Machine-learning estimates, not calculations

estimated r2SCAN+rVV10 run on LaN(100) covered by InSbS3(001) finished: work of separation = 0.75 J/m²
estimated r2SCAN+rVV10 run on P-6m2 LiPd(0001) on P6322 Ni3N(10-11) finished: work of separation = 3.02 J/m²
estimated r2SCAN+rVV10 run on cubic BN(100) covered by Cu(110) (remark: this method failed a lab check: work of separation) finished: work of separation = 2.79 J/m²
estimated r2SCAN+rVV10 run on Pm-3n Mo3Ge(111) on Fm-3m Rb2SnCl6(111) (remark: this method failed a lab check: work of separation) finished: work of separation = 1.68 J/m²
estimated r2SCAN+rVV10 run on MgF2(110) covered by YGa2(11-20) (remark: this method failed a lab check: work of separation) finished: work of separation = 0.58 J/m²
estimated r2SCAN+rVV10 run on P-6m2 InSe(0001) on P4/nmm SrHCl(001) finished: work of separation = 0.18 J/m²
estimated r2SCAN+rVV10 run on Ba2ZnSb2(010) covered by Pd(111) (remark: this method failed a lab check: work of separation) finished: work of separation = 2.07 J/m²
estimated r2SCAN+rVV10 run on InF3(10-14) covered by GeAsSe(001) finished: work of separation = 0.37 J/m²
estimated r2SCAN+rVV10 run on Fd-3m ZrW2(100) on P-1 HfZrO4(001) [baddeleyite (001)] (remark: this method failed a lab check: work of separation) finished: work of separation = 2.85 J/m²
estimated r2SCAN+rVV10 run on GaSb(110) covered by Pt(111) (remark: this method failed a lab check: work of separation) finished: work of separation = 2.65 J/m²
estimated r2SCAN+rVV10 run on NbC(001)–Pt(111) interface (remark: this method has passed no lab check, and failed one on pairs that react) finished: work of separation = 3.24 J/m²
estimated r2SCAN+rVV10 run on InF3(01-12) covered by Hf5Te4(110) (remark: this method failed a lab check: work of separation) finished: work of separation = 1.08 J/m²
estimated r2SCAN+rVV10 run on ScSe(100) covered by Co2MnGa(100) finished: work of separation = 2.4 J/m²
estimated r2SCAN+rVV10 run on SrTiO3(100) covered by Ni3Se2(10-11) (remark: this method failed a lab check: work of separation) finished: work of separation = 0.8 J/m²
estimated r2SCAN+rVV10 run on ZnSnP2(100) covered by Mo2B(001) (remark: this method failed a lab check: work of separation) finished: work of separation = 3.29 J/m²
estimated r2SCAN+rVV10 run on GaAs(110) covered by Be(0001) (remark: this method failed a lab check: work of separation) finished: work of separation = 1.27 J/m²
estimated r2SCAN+rVV10 run on ZnCl2(110) covered by AlN(10-10) finished: work of separation = 1.08 J/m²
estimated r2SCAN+rVV10 run on CeO2(111) covered by SrN6(001) finished: work of separation = 0.59 J/m²
estimated r2SCAN+rVV10 run on MgCl2(0001) covered by V2O5(001) finished: work of separation = 0.17 J/m²
estimated r2SCAN+rVV10 run on BeSe(110) covered by HfMo2(111) (remark: this method failed a lab check: work of separation) finished: work of separation = 1.96 J/m²
estimated r2SCAN+rVV10 run on Sc2C(0001) covered by TbHg(110) finished: work of separation = 2.24 J/m²
estimated r2SCAN+rVV10 run on KDyS2(10-14) covered by Cu2CdSiTe4(110) finished: work of separation = 0.47 J/m²
estimated r2SCAN+rVV10 run on Pnma PdSi(011) on Cmcm NbB(111) finished: work of separation = 3.4 J/m²
estimated r2SCAN+rVV10 run on P-3m1 Cs2PtC2(10-10) on Fd-3m ZnCr2O4(111) finished: work of separation = 0.82 J/m²
estimated r2SCAN+rVV10 run on Co2FeSi(100) covered by Rh(100) finished: work of separation = 6.27 J/m²
estimated r2SCAN+rVV10 run on LaRh2(111) covered by CoSn(0001) finished: work of separation = 3.35 J/m²
estimated r2SCAN+rVV10 run on Im-3m Ta(110) on P63/mmc TaS2(0001) finished: work of separation = 2.99 J/m²
estimated r2SCAN+rVV10 run on GdNbO4(110) covered by CoSi2(111) (remark: this method failed a lab check: work of separation) finished: work of separation = 0.93 J/m²
estimated r2SCAN+rVV10 run on TiN(001) on BaO(001) (rock salt structure) (remark: this method failed a lab check: a work of adhesion's change between two substrates) finished: work of separation = 0.79 J/m²
estimated r2SCAN+rVV10 run on P-3m1 Ta2C(0001) on P6/mmm YCu5(10-10) finished: work of separation = 3.75 J/m²
estimated r2SCAN+rVV10 run on Cr2O3(01-12) covered by NbPd3(112) (remark: this method failed a lab check: work of separation) finished: work of separation = 2.6 J/m²
estimated r2SCAN+rVV10 run on Gd2Ti2O7(110) covered by CaPtO3(110) finished: work of separation = 1.39 J/m²